Mo3PtCuN [P213]
functional: ML-r²SCAN
room-temperature resistivity: 103 μΩ cm